Task: estimate the ML-r2SCAN result for 62.1TiO₂–15.9La₂O₃–11.7Li₂O–10.3Nb₂O₅ glass (mol%) (remark: a learned potential made the glass).
Answer: dielectric constant κ (static) 24.5

Q: What does ML-r2SCAN give for 65.3In₂O₃–19.8SiO₂–8.3ZnO–6.6HfO₂ glass (mol%) (remark: a learned potential made the glass)?
A: The dielectric constant κ (static) is 14.9.

Task: estimate the ML-r2SCAN result for Bi₃₂Mg₈Te₅₀Se₁₀ glass (remark: a learned potential made the glass).
Answer: dielectric constant κ (static) 31.8

Task: estimate the ML-r2SCAN result for 63HfO₂–28ZrO₂–9SiO₂ glass (mol%) (remark: a learned potential made the glass).
Answer: dielectric constant κ (static) 18.8